Estimates, from a fitted model

For each compound: ML-estimated shear modulus [gigapascals]; ML-estimated atomic volume Ω [Å³]; ML-estimated formation enthalpy [eV per atom]; ML-estimated θ_D [K]; ML-estimated Young modulus [GPa]
BaMn1.37Fe0.63P2 43 20 -0.90 360 104
Rb2RhC2 14 26 0.01 200 38.1
FK0.95Na0.05 16 19.0 -2.95 330 41.0
Ta0.6H0.4C0.98 140 9.3 -0.27 510 349
SbAg 15 23 0.02 160 43.5
Re3As4 100 16.4 -0.15 350 247
Ba0.92Pd4Sb4.15Sn7.85 32 24 -0.45 230 88
Sm2As3S2I11 9 37 -0.79 120 21.4
DyTiMn11 72 14.0 -0.12 410 173
Ti3Si0.39Ge0.61C2 130 12.2 -0.90 730 317
Mg0.04Ba1.96N 6.7 35 -0.60 120 17.6
Zn0.74Fe0.18Sr0.04Ba0.04Al2O4 100 9.7 -3.06 720 258
Ta4TlC3 120 13.4 -0.58 360 302
Ti6AlSiNi4 71 14.1 -0.56 440 191
HoVB4 190 9.9 -0.76 810 435
Al8C3InN5 100 11.4 -0.91 700 258